According to ML-DFT-HSE06, a silver substitutional on cadmium (Ag_Cd) in CdSe (cadmium(II) selenide) [P3221, trigonal] (remark: further charges may be stable) has an acceptor ionization energy (0/1-) of 0.32 eV. At the ML model of a learned potential level, amorphous S0.85Se0.09As0.06 shows a density ρ of 2.30 g/cm³. According to ML-r2SCAN+rVV10, the (001) surface of Zn5SeS4 [P21] has a surface energy σ of 0.63 J/m². According to ML-DFT-r2SCAN, IrRu/a-HfO2 (remark: a learned potential made the glass) has a rigid work of separation of 2.11 J/m². At the ML-DFT-r2SCAN level, a (01-12) slab of AcAuO2 [R-3m, rhombohedral] shows an ionization energy of 4.57 eV. According to ML-r2SCAN+rVV10, 1L WSe2 in contact with V(110) has an unrelaxed W_sep of 1.48 J/m². At the ML-r2SCAN+rVV10 level, K4CdO3 [P-1, triclinic] shows a bulk modulus of 36.1 GPa. At the ML-r2SCAN+U on a learned potential's paths level, magnesium vacancy diffusion in Mg2VO4 [I41/amd, tetragonal] (ion charge: 2, path: the easiest) shows a diffusion barrier of 0.67 eV. At the ML-r2SCAN+rVV10 level, a (010) slab of UCr2N [Cmcm, orthorhombic] shows a workfunction of 3.52 eV. At the ML-r2SCAN+rVV10 level, Sc3AsPo [P21/m, monoclinic] shows a predicted band gap of 0.00 eV. At the ML-r2SCAN with HSE06 band edges level, Nd on Bi's site in Bi2MnSe4 [C2/m] (in the growth that favours it most) (remark: further charges may be stable) shows a formation energy for EF in the middle of the band gap of 0.32 eV. At the ML-DFT-HSE06 level, an aluminum self-interstitial (Al_i) in AlAgTe5Se6 [I-42d, tetragonal] (remark: further charges may be stable) shows a transition level ε(1+/0) measured from the VBM of 0.95 eV. At the ML-r2SCAN+rVV10 with HSE06 band edges level, Cmcm ZrSi(010) on I4/mmm Ba4Sb2O(001) (remark: this method failed a lab check) shows a Schottky barrier Φn of 0.46 eV. According to ML-DFT-r2SCAN, Ho4Sb3Te [Pmmm, orthorhombic] has an electrical resistivity at 300 K of 20.7 micro-ohm cm. According to ML-DFT-HSE06, K5BrO6 [C2/m, monoclinic] has a predicted band gap of 2.61 eV. According to ML-r2SCAN+rVV10 with HSE06 band edges, Sr3V2O8(01-15) with a MoSe2(0001) overlayer, lattice match 2 has a valence band offset ΔEv (positive if lower in the substrate) of 2.37 eV. At the ML-DFT-r2SCAN level, LiPaF6 [R-3] shows a formation energy of -3.81 eV per atom. According to ML-r2SCAN with HSE06 band edges, ScIr on a GaN(000-1) substrate (remark: this method failed a lab check) has a Schottky barrier Φn of 0.90 eV. At the ML-DFT-HSE06 level, a (110) slab of C14H18O4 [P21, monoclinic] (from the bulk band edges) shows an ionization energy of 6.35 eV. According to ML-DFT-r2SCAN, amorphous Ga66Ge15B7Co12 (remark: a learned potential made the glass) has a density ρ of 6.27 g/cm³. At the ML-DFT-r2SCAN level, crystalline CdNb/a-ZrO2 (remark: a learned potential made the glass) shows a rigid work of separation of 2.19 J/m². According to ML-DFT-r2SCAN, Y2CaZr4S10 [Cmcm] has a bulk modulus of 78 GPa. At the ML-r2SCAN+rVV10 with HSE06 band edges level, Si(100) with a Te4O9(0001) overlayer, lattice match 2 shows a valence band offset ΔEv (positive if lower in the substrate) of -2.33 eV. According to ML-r2SCAN+rVV10, the (102) surface of Cs5BeSi3BiAs4 [P21/c] (from the bulk band edges) has an ionization energy of 2.85 eV. According to ML-r2SCAN+rVV10, a (131) slab of Ta4Se9 [Cmcm, orthorhombic] has a workfunction of 5.22 eV. According to ML-r2SCAN+rVV10, Y2O(GeO4)2·2H2O [P-1, triclinic] has a predicted band gap of 4.57 eV. At the ML-r2SCAN with HSE06 band edges level, ScSe on a BAs(001) substrate (remark: this method failed a lab check) shows a Schottky barrier Φn of 1.54 eV. At the ML-r2SCAN+rVV10 with HSE06 band edges level, 1L InSe in contact with RuAl(110) (remark: this method failed a lab check) shows a Schottky barrier Φn of 0.84 eV. According to ML-DFT-HSE06, a lithium substitutional on calcium (Li_Ca) in minrecordite CaZn(CO3)2 (remark: further charges may be stable) has an acceptor ionization energy (0/1-) of 0.61 eV. At the ML-r2SCAN+rVV10 with HSE06 band edges level, bromine at a substitutional site (Br_Se) in Se (elemental selenium) [P3121, trigonal] (at the allowed chemical potentials that minimize its formation energy) (remark: further charges may be stable) shows a formation energy for EF in the middle of the band gap of 1.70 eV. At the ML-DFT-r2SCAN level, amorphous Zr94Hf6 oxide (remark: a learned potential made the glass) shows a zero-frequency dielectric constant of 24.1. According to ML-r2SCANh, CdHgSi2As4 [I-4] (remark: without LO-TO splitting) has a highest optical phonon frequency at Γ of 395 cm^-1.